NiPt12Zn3 (P4mm) was studied in ML-r2SCAN meta-GGA, where its bulk resistivity times mean free path along the axis where the product is largest equals 14 ×10⁻¹⁶ Ω m².
SbY3 (I-4) was studied in ML-r2SCAN meta-GGA, where its bulk resistivity times mean free path along the axis where the product is largest equals 84 ×10⁻¹⁶ Ω m².
Within ML-r2SCAN meta-GGA, Ti4ZnC2S (P-6m2) is found to have a bulk resistivity times mean free path along the axis where the product is largest of 50 ×10⁻¹⁶ Ω m².
Within ML-r2SCAN meta-GGA, PmNiP2 (Cmcm) is found to have a bulk resistivity times mean free path along the axis where the product is largest of 36 ×10⁻¹⁶ Ω m².
In21Nb10Nd4 (C2/m) was studied in ML-r2SCAN meta-GGA, where its bulk resistivity times mean free path along the axis where the product is largest equals 58 ×10⁻¹⁶ Ω m².
Ba2PdPt (P21/m) was studied in ML-r2SCAN meta-GGA, where its bulk resistivity times mean free path along the axis where the product is largest equals 165 ×10⁻¹⁶ Ω m².
Er9Ga12Fe4Co2 (P-3m1) was studied in ML-r2SCAN meta-GGA, where its bulk resistivity times mean free path along the axis where the product is largest equals 54 ×10⁻¹⁶ Ω m².
SrAgZr3 (I4mm) was studied in ML-r2SCAN meta-GGA, where its bulk resistivity times mean free path along the axis where the product is largest equals 33 ×10⁻¹⁶ Ω m².